Hf1 Ni1 [Pm-3m, no. 221], neutral Va_Ni center, Ni-rich conditions
functional: ML-DFT-r2SCAN
E_f: 1.23 eV

Al1 C6 Mo16 [P3m1, no. 156], neutral Va_C center, C-rich conditions
functional: ML-DFT-r2SCAN
E_f: 0.85 eV

B1 Sn4 Te8 [R-3m, no. 166], neutral Va_Te center, Te-rich conditions
functional: ML-r2SCAN+rVV10
E_f: 0.87 eV

Ag11 Ru1 Sr1 [C2/m, no. 12], neutral Va_Sr center, Sr-rich conditions
functional: ML-DFT-r2SCAN
E_f: 3.32 eV

As1 Ge1 Pt1 [P-62m, no. 189], neutral Va_Pt center, Pt-rich conditions
functional: ML-DFT-r2SCAN
E_f: 2.12 eV

Au3 In4 Na1 [P4/mmm, no. 123], neutral Va_Au center, Au-rich conditions
functional: ML-DFT-r2SCAN
E_f: 0.63 eV

Ga6 In3 N2 O12 Sc1 [P3m1, no. 156], neutral Va_O center, O-rich conditions
functional: ML-DFT-r2SCAN
E_f: 4.14 eV

Cu1 Na2 O10 Si4 [P-1, no. 2], neutral Va_Si center, Si-rich conditions
functional: ML-DFT-r2SCAN
E_f: 12.38 eV

In5 S4 Sc1 [P21/m, no. 11], neutral Va_In center, In-rich conditions
functional: ML-r2SCAN+rVV10
E_f: 0.18 eV

Sr2Lu2InO3 [R-3c], neutral Sr vacancy, Sr-rich
functional: ML-r2SCAN+rVV10
E_f: 2.26 eV

Ge3 W1 [Fm-3m, no. 225], neutral Va_W center, W-rich conditions
functional: ML-DFT-r2SCAN
E_f: 0.46 eV

Sr2Sb2S5 [P21/c], neutral S vacancy, S-rich
functional: ML-r2SCAN+rVV10
E_f: 1.65 eV

KSO3Cl [P-3m1], neutral S vacancy, S-rich
functional: ML-DFT-r2SCAN
E_f: 5.06 eV

Rb12 Sb1 Se25 Sr1 Tl13 [R3, no. 146], neutral Va_Se center, Se-rich conditions
functional: ML-DFT-r2SCAN
E_f: 0.60 eV

Ir1 Nb1 Ni1 Ru1 [Pmmm, no. 47], neutral Va_Ru center, Ru-rich conditions
functional: ML-DFT-r2SCAN
E_f: 2.30 eV

Li2 Mg1 Sn1 Te4 [I-42m, no. 121], neutral Va_Sn center, Sn-rich conditions
functional: ML-r2SCAN+rVV10
E_f: 3.01 eV

Co4 Cu3 Ni1 O12 [Im-3, no. 204], neutral Va_Co center, Co-rich conditions
functional: ML-r2SCAN+U
E_f: 5.35 eV

Cd3 Mg1 O4 [P-43m, no. 215], neutral Va_O center, O-rich conditions
functional: ML-DFT-r2SCAN
E_f: 2.96 eV

PtGeSe [Pca21], neutral Se vacancy, Se-rich
functional: ML-DFT-r2SCAN
E_f: 3.25 eV

B1 Cd2 Rh4 Ta2 [I4/mmm, no. 139], neutral Va_Cd center, Cd-rich conditions
functional: ML-DFT-r2SCAN
E_f: 1.12 eV

SrAg3Sb2 [C2/m], neutral Sb vacancy, Sb-rich
functional: ML-DFT-r2SCAN
E_f: 0.86 eV

Al3 O7 Sr1 Y1 [Cmm2, no. 35], neutral Va_O center, O-rich conditions
functional: ML-DFT-HSE06
E_f: 6.20 eV

Cu4 Sr3 Zr4 [Immm, no. 71], neutral Va_Sr center, Sr-rich conditions
functional: ML-DFT-r2SCAN
E_f: 1.85 eV

Sr8ZrMo4Ta3O24 [P-1], neutral O vacancy, O-rich
functional: ML-DFT-r2SCAN
E_f: 5.96 eV

Na4 Nb3 O12 Ta1 [R3, no. 146], neutral Va_Nb center, Nb-rich conditions
functional: ML-DFT-r2SCAN
E_f: 14.21 eV

Ag1 Ga1 Se3 Zn1 [C2221, no. 20], neutral Va_Ag center, Ag-rich conditions
functional: ML-r2SCAN+rVV10
E_f: 0.70 eV

CaLa3S4 [Pm-3m], neutral S vacancy, S-rich
functional: ML-r2SCAN+rVV10
E_f: 5.31 eV

P1 Sb1 Sc3 [Pmmn, no. 59], neutral Va_Sc center, Sc-rich conditions
functional: ML-DFT-r2SCAN
E_f: 1.39 eV

Bi4 Ni1 Pd5 [R-3m, no. 166], neutral Va_Pd center, Pd-rich conditions
functional: ML-DFT-r2SCAN
E_f: 0.33 eV

Ba3 N2 S1 Zn1 [P4/mmm, no. 123], neutral Va_N center, N-rich conditions
functional: ML-DFT-r2SCAN
E_f: 1.01 eV

As3 Ga1 Sc2 [Cc, no. 9], neutral Va_Sc center, Sc-rich conditions
functional: ML-DFT-r2SCAN
E_f: 5.21 eV

Li2 Se3 Si1 [Cmc21, no. 36], neutral Va_Li center, Li-rich conditions
functional: ML-DFT-r2SCAN
E_f: 3.29 eV